Surrogate-model predictions for possibly hypothetical materials

ML-HSE06 + SOC run on GaSb₀.₄₃₇₅As₀.₅₆₂₅/Ga₀.₈₁₂₅Al₀.₁₈₇₅Sb heterojunction, strained to GaSb (001) (remark: this method failed a lab check) finished: valence-band offset (first layer minus the second layer) = -0.01 eV
ML-HSE06 + SOC run on In0.5Ga0.5Sb/Al0.5Ga0.5As0.125Sb0.875 on InP(001) (remark: this method failed a lab check) finished: valence-band offset (first layer minus the second layer) = 0.49 eV
ML-HSE06 + SOC run on AlP₀.₁₂₅As₀.₈₇₅/Al₀.₅Ga₀.₅As₀.₈₁₂₅P₀.₁₈₇₅ heterojunction, strained to Ge (110) (remark: this method failed a lab check) finished: valence-band offset (first layer minus the second layer) = -0.28 eV
ML-HSE06 + SOC run on AlSb/Zn₀.₅Cd₀.₁₈₇₅Mg₀.₃₁₂₅Te heterojunction, strained to GaSb (001) (remark: this method failed a lab check) finished: valence-band offset (first layer minus the second layer) = 0.56 eV